{"formula": "dysprosium aluminate", "sg": "P6₃/mmc", "xc": "ML-r2SCAN+U", "mean linear CTE at 300 K [×10⁻⁶ K⁻¹]": 6.3}
{"formula": "Si-Al-Sr-O-N glass (cation ratio Si:Al:Sr = 64:23:13, N/(N+O) = 0.08)", "xc": "ML-DFT-r2SCAN", "remark": "a learned potential made the glass", "predicted band gap (tail states included) [eV]": 3.97}
{"formula": "MgIn6Ni3Sn5", "sg": "P4mm", "xc": "ML-DFT-r2SCAN", "bulk elastic modulus [GPa]": 67}
{"formula": "Ag₃Cu(C₆H₄O₃N)₄·4H₂O", "sg": "P1", "xc": "ML-r2SCAN+D4", "rigidity modulus [GPa]": 6.8}
{"formula": "CsK₃Mg₅SnP₆", "sg": "C222", "xc": "ML-r2SCAN+rVV10", "CBM effective mass [m_0]": 0.40}
{"formula": "lanthanum gallium aluminum oxide (La₃Ga₂AlO₉)", "sg": "P1̄", "xc": "ML-DFT-HSE06", "predicted VBM–CBM gap [eV]": 5.52}
{"formula": "amorphous Al44Mg35Si17Ti4 oxide", "xc": "an ML model of a learned potential", "mass density (ρ) [g/cm³]": 2.78}
{"formula": "YPt3 on AlP(001)", "xc": "ML-DFT-r2SCAN", "interfacial energy [J/m2]": 0.27}
{"formula": "SrMn₂Be₂Ru intermetallic", "sg": "P1", "xc": "ML-r2SCAN+rVV10", "E_f [eV/atom]": -0.02}
{"formula": "potassium mercury hafnium sulfide (K₂Hg₃Hf₂S₈)", "sg": "Aea2", "case": "(151)-oriented surface", "xc": "ML-BEEF-vdW, on RPBE's structures", "energy of adsorption Ead of hydrogen at the BEEF-vdW level [eV]": 0.38}
{"formula": "junction between InAlAs (56.25% In) and Al₀.₂₅Ga₀.₇₅As₀.₂₅Sb₀.₇₅, coherently strained to (001)-oriented In₀.₂₅Al₀.₇₅As", "xc": "ML-HSE06 with spin–orbit coupling", "remark": "this method failed a lab check", "CBM of Al₀.₂₅Ga₀.₇₅As₀.₂₅Sb₀.₇₅ relative to In₀.₅₆₂₅Al₀.₄₃₇₅As [eV]": 0.41}
{"formula": "TiSi₂ (021) [Cmcm]/FeSe₂ (101) [Pnnm] interface", "xc": "ML-r2SCAN+rVV10 with HSE06 band edges", "remark": "this method failed a lab check", "n-type barrier height [eV]": 0.98}
{"formula": "silver lead magnesium sulfide (Ag₂PbMgS₄)", "sg": "I4̄", "xc": "ML-DFT-HSE06", "predicted VBM–CBM gap [eV]": 1.10}
{"formula": "sodium bismuth telluride (Na₃Bi₂Te)", "sg": "Immm", "xc": "ML-DFT-r2SCAN", "bulk elastic modulus [GPa]": 26.2}
{"formula": "ZrGe₂ on top of BAs (110)", "xc": "ML-DFT-r2SCAN", "interfacial energy [J/m2]": 0.82}
{"formula": "ZnTi(BO₃)₂", "sg": "P2₁/c", "xc": "ML-DFT-r2SCAN", "mean linear CTE at 300 K [×10⁻⁶ K⁻¹]": 7.8}